Estimates for ideal, clean interfaces

We ran ML-estimated r²SCAN+rVV10 on Ag$_{2}$O(100) [Pn-3m] with a TiC(100) [Fm-3m] overlayer (remark: this method failed a lab check: work of separation) and found that its work per unit area to separate the interface into two free surfaces is 2.16 J m⁻². We ran ML-estimated r²SCAN+rVV10 on MgCN$_{2}$(01-12) [R-3m] with an Y$_{6}$WO$_{12}$(01-12) [R-3] overlayer and found that its work per unit area to separate the interface into two free surfaces is 1 J m⁻². We ran ML-estimated r²SCAN+rVV10 on R-3m Sb(0001) on R3m MoS2(0001) (remark: this method failed a lab check: work of separation) and found that its work per unit area to separate the interface into two free surfaces is 0.28 J m⁻². When NbIr$_{3}$(111) [Pm-3m] with a Co$_{2}$MnGa(100) [Fm-3m] overlayer is calculated with ML-estimated r²SCAN+rVV10, the work per unit area to separate the interface into two free surfaces is 5.41 J m⁻².